Surrogate-model predictions

| formula | method | ideal work of separation (W_sep) [J/m2] |
|---|---|---|
| film of Tl(0001) on Mg(0001) | surrogate r2SCAN+rVV10 | 1.06 |
| film of ZrCoBi(100) on tetragonal GeO2(100) | surrogate r2SCAN+rVV10 | 2.02 |